Estimated by a model fitted to DFT

Compound; Symmetry; Case; Theory; Remark; Result
silicon; -; substitutional palladium dopant next to a substitutional nitrogen dopant; ML-estimated HSE06; shallow levels aren't counted; transition level above valence band (0/-1) 0.62 eV
HfZrO4; Pc; Ag on Zr's site next to Li on Hf's site, an ordered alloy; ML-HSE06; shallow levels aren't counted; transition level above valence band (-5/-6) 2.51 eV
fluorite calcium fluoride; -; interstitial lithium atom next to chlorine at the fluorine position; ML-predicted HSE06; shallow levels aren't counted; transition level above valence band (+3/+2) 0.68 eV
monoclinic HfO2; P21/c; Ag on Hf's site next to Sc on Hf's site; surrogate HSE06; shallow levels aren't counted; transition level above valence band (-2/-3) 2.04 eV
ceria (cerium dioxide); -; tin at the cerium position next to hafnium at the cerium position; surrogate HSE06; shallow levels aren't counted; transition level above valence band (+1/0) 0.8 eV
θ-aluminum oxide; -; boron at the aluminum position next to silver at the aluminum position; ML-estimated HSE06; shallow levels aren't counted; transition level above valence band (+1/0) 0.58 eV
2H-MoS2; P63/mmc; Cl on S's site next to Ga on S's site; surrogate HSE06; shallow levels aren't counted; transition level above valence band (0/-1) 1.29 eV
gallium nitride; -; tellurium at the nitrogen position next to indium at the gallium position; ML-predicted HSE06; shallow levels aren't counted; transition level above valence band (+2/+1) 0.25 eV
hexagonal La2O3; P-3m1; Se on O's site next to interstitial Cu; surrogate HSE06; shallow levels aren't counted; transition level above valence band (+4/+2) 1.39 eV
α-quartz silica; -; silicon self-interstitial next to germanium at the silicon position; estimated HSE06; shallow levels aren't counted; transition level above valence band (0/-1) 6.28 eV
m-zirconium dioxide; -; yttrium at the zirconium position next to phosphorus at the oxygen position; ML-predicted HSE06; shallow levels aren't counted; transition level above valence band (0/-2) 2.8 eV
rutile SnO2; P42/mnm; Sc on Sn's site next to Zn on Sn's site; ML-HSE06; shallow levels aren't counted; transition level above valence band (0/-1) 1.14 eV
magnesium oxide; -; interstitial nickel atom next to iodine at the oxygen position; ML-predicted HSE06; shallow levels aren't counted; transition level above valence band (+3/+2) 1.89 eV
beta-gallium(III) oxide; #12; zirconium at the gallium position next to arsenic at the oxygen position; ML-HSE06; shallow levels aren't counted; transition level above valence band (+4/+2) 1.32 eV
diamond-cubic Ge; Fd-3m; Au on Ge's site next to Si on Ge's site; ML-HSE06; shallow levels aren't counted; transition level above valence band (0/-1) 0.2 eV
β-Si3N4; P63/m; Y on Si's site next to a vacancy of N; surrogate HSE06; shallow levels aren't counted; transition level above valence band (+2/0) 1.26 eV
3C-silicon carbide; #216; chlorine at the carbon position next to aluminum at the silicon position; ML-estimated HSE06; shallow levels aren't counted; transition level above valence band (+1/0) 2.07 eV
bixbyite In2O3; Ia-3; vacancy of O next to interstitial vanadium (V, which isn't a vacancy); ML-estimated HSE06; shallow levels aren't counted; transition level above valence band (+4/+3) 1.55 eV
anatase titanium dioxide; #141; lanthanum at the titanium position next to arsenic at the oxygen position; ML-estimated HSE06; shallow levels aren't counted; transition level above valence band (+2/+1) 2.49 eV
hafnon (hafnium silicate); -; tellurium at the oxygen position next to chlorine at the oxygen position; surrogate HSE06; shallow levels aren't counted; transition level above valence band (+2/+1) 1.61 eV